Learned estimates of DFT results for known or invented materials (not first-principles results).

Formula & Symmetry & System & Method & Remark & Result \\
\hline
cubic V & No. 229 & dilute solid solution of silicon & ML-DFT-r2SCAN & - & enthalpy of solution from the pure element -1.56 eV \\
monoclinic Tl3ScSe3 & No. 11 & - & ML-DFT-HSE06 & - & predicted energy band gap 0.95 eV \\
monoclinic Ag3Pa2USe6 & No. 12 & - & ML-DFT-HSE06 & - & predicted energy band gap 0.05 eV \\
orthorhombic MnNiIr3 & No. 25 & - & ML-DFT-r2SCAN & - & predicted energy band gap 0.00 eV \\
a-Sn29.1Sr3.5Mg2.8O64.5 & - & - & ML-DFT-r2SCAN & a learned potential made the glass & DC dielectric constant 14.1 \\
a-Nb15.7Ti11.5Ta3O69.8 & - & - & ML-DFT-r2SCAN & a learned potential made the glass & DC dielectric constant 26.2 \\
SmHo3Se6 & P21/m & (001) surface, from the bulk band edges & ML-DFT-r2SCAN & 4f levels left out & ionization energy 5.10 eV \\
tetragonal Cs4TeO5 & No. 79 & Vac_Te & ML-DD-RSH-CAM & further charges may be stable & donor level (+/0) above Ev 2.97 eV \\